Machine-learning estimates, not calculations

Within estimated r²SCAN+rVV10, the ZrN (100) [Fm-3m]/Mo<sub>5</sub>Si<sub>3</sub> (100) [I4/mcm] interface is found to have a work of separation of 2.95 J/m².
the Ta (110) [Im-3m]/Cs<sub>2</sub>S<sub>3</sub> (110) [Cmc2<sub>1</sub>] interface was studied in estimated r²SCAN+rVV10 (remark: this method failed a lab check: work of separation), where its work of separation equals 1.33 J/m².
the RuB<sub>2</sub> (001) [Pmmn]/LaTe (100) [Fm-3m] interface was studied in estimated r²SCAN+rVV10, where its work of separation equals 2.87 J/m².
Within estimated r²SCAN+rVV10, I-4 Zr3Te(110) on Pnma PdGe(111) is found to have a work of separation of 4.03 J/m².
the BaO<sub>2</sub> (001) [I4/mmm]/K<sub>2</sub>O (111) [Fm-3m] interface was studied in estimated r²SCAN+rVV10, where its work of separation equals 0.41 J/m².
the NbO (110) [Pm-3m]/CdS (110) [F-43m] interface was studied in estimated r²SCAN+rVV10 (remark: this method failed a lab check: work of separation), where its work of separation equals 1.31 J/m².
the La<sub>2</sub>O<sub>2</sub>S (01-11) [P-3m1]/AlInN<sub>2</sub> (100) [Pmc2<sub>1</sub>] [wurtzite (11-20)] interface was studied in estimated r²SCAN+rVV10, where its work of separation equals 1.54 J/m².
Within estimated r²SCAN+rVV10, the LaNi<sub>2</sub> (100) [Fd-3m]/Ta<sub>2</sub>GaC (0001) [P6<sub>3</sub>/mmc] interface is found to have a work of separation of 3.89 J/m².
the PdSi (101) [Pnma]/Ti<sub>6</sub>Ge<sub>5</sub> (010) [Ibam] interface was studied in estimated r²SCAN+rVV10, where its work of separation equals 2.8 J/m².
the W<sub>5</sub>Si<sub>3</sub> (100) [I4/mcm]/Zr<sub>2</sub>InN (10-10) [P6<sub>3</sub>/mmc] interface was studied in estimated r²SCAN+rVV10, where its work of separation equals 1.79 J/m².
Within estimated r²SCAN+rVV10, the Mo<sub>2</sub>C (010) [Pbcn]/TiAl (001) [P4/mmm] interface is found to have a work of separation of 5.05 J/m².
Within estimated r²SCAN+rVV10, the LiCl (100) [Fm-3m]/BaS (100) [Fm-3m] interface is found to have a work of separation of 0.35 J/m².